Estimates only: a machine-learned model predicted what each named method would give, and no value below is a calculation or measurement. Some random noise has been added.

Going by ML-predicted r2SCAN+rVV10, the work of separation for the Ni(111)/Ta-terminated TaN(0001) (tungsten carbide structure) junction incorporating aluminum at an areal density of 3.0 nm^-2 (remark: this method has passed no lab check, and failed one on pairs that react) should be about 5.1 J/m^2.
In this work, the separation energy per unit area (after relaxation, impurity kept on the side that minimizes the energy) for the Zn(0001)/Al2O3(0001) (corundum structure) junction incorporating 8.9e14 atoms/cm² of chlorine (remark: not checked against measurements) at the ML-predicted r2SCAN level is about 0.7 J/m^2.
Note that the ML-predicted r2SCAN impurity-modified work of separation for Ru(0001) on BaSO4(100) (baryte structure) with fluorine at a coverage of 2/3 ML trapped beneath the film (remark: not checked against measurements) is about 0.56 J/m^2.
If ML-predicted r2SCAN is used for a film of Ta(110) on YAlO3(100) (orthorhombic perovskite structure) with a sheet density of 2.6e14 chlorine atoms per cm² at the interface (remark: not checked against measurements), the resulting relaxed work of separation (impurity left on the energetically preferred surface) is 0.54 J/m^2.
With ML-predicted r2SCAN+rVV10, the work of separation (relaxed, with the impurity staying on whichever surface gives the lower energy) for the Ag(111)/WB(112) (α-MoB structure) stack with 4.3e14 atoms/cm² of chlorine between the layers (remark: this method has passed no lab check, and failed one on pairs that react) is about 0.7 J/m^2.
For a film of Sn(100) on Mo-terminated Mo2B(001) (CuAl2 structure) with 2.7e14 atoms/cm² of carbon at the interface (remark: not checked against measurements), the ML-predicted r2SCAN interfacial work of separation (both surfaces relaxed, impurity retained by the one that binds it more strongly) is 2.1 J/m^2.
System: the RuAl(110)/YAlO3(100) (orthorhombic perovskite structure) stack with an amount of nitrogen equivalent to 0.17 ML between the layers (remark: this method failed a lab check: a work of adhesion's change between two substrates); functional: ML-predicted r2SCAN+rVV10; interfacial work of separation: about 1.7 J/m^2.
According to ML-predicted r2SCAN+rVV10, the work of separation for the Ni(111)/KTaO3(110) (cubic perovskite structure) stack with oxygen impurities at 1.2e15 cm⁻² between the layers (remark: this method failed a lab check: a work of adhesion's change between two substrates) equals 0.9 J/m^2.
According to ML-predicted r2SCAN, the interfacial work of separation (both surfaces relaxed, impurity retained by the one that binds it more strongly) for the Ni(111)/ZnTiO3(0001) (ilmenite structure) stack with hydrogen at a dose of 6.0e14 cm^-2 between the layers (remark: not checked against measurements) equals 0.6 J/m^2.
For the relaxed work of separation of the NiAl(110)/HfO2(111) (baddeleyite structure) boundary decorated with 0.77 ML of carbon (remark: not checked against measurements), ML-predicted r2SCAN yields 0.16 J/m^2.
Turning to the Ta(110)/TiSi2(010) (C54 structure) interface after the addition of hydrogen at an areal density of 5.9 nm^-2 (remark: this method has passed no lab check, and failed one on pairs that react), the ML-predicted r2SCAN+rVV10 relaxed interfacial work of separation amounts to 4.0 J/m^2.
In this work, the film-substrate work of separation (including relaxation, with the impurity remaining on the surface where it is more stable) for the Y(0001)/ZrO2(001) (tetragonal zirconia structure) stack with fluorine at 14.1 atoms per nm² between the layers (remark: this method failed a lab check: a work of adhesion's change between two substrates) at the ML-predicted r2SCAN+rVV10 level is 1.45 J/m^2.
ML-predicted r2SCAN+rVV10 puts the interfacial work of separation (both surfaces relaxed, impurity retained by the one that binds it more strongly) for the Ni(111)-on-Y2O3(110) (bixbyite structure) interface carrying zirconium at 5.1 atoms per nm² (remark: this method failed a lab check: a work of adhesion's change between two substrates) at about 3.02 J/m^2.
For reference, the ML-predicted r2SCAN+rVV10 relaxed work of separation (cost per unit area of detaching the film, with the impurity on the more favourable face) for NiAl(110)/NiSi(111) (MnP structure) with chlorine at 7.0 atoms per nm² between film and substrate (remark: this method has passed no lab check, and failed one on pairs that react) is about 0.7 J/m^2.
Result for the Y(0001)/YF3(010) (β-YF3 structure) interface after the addition of 6.3 chlorine atoms per square nanometre (remark: this method failed a lab check: a work of adhesion's change between two substrates), ML-predicted r2SCAN+rVV10 level, relaxed interfacial work of separation: about 0.71 J/m^2.
For the interface between Pt(001) and RuO2(101) (rutile structure) containing 1.2e15 atoms/cm² of fluorine (remark: not checked against measurements), the ML-predicted r2SCAN relaxed adhesion energy (work per area to split the interface, minimized over which surface keeps the impurity) is 1.53 J/m^2.
